Formula	Symmetry	Method	Shear modulus [GPa]
Na2CaGeO4	Pc	ML-r2SCAN+rVV10	25.3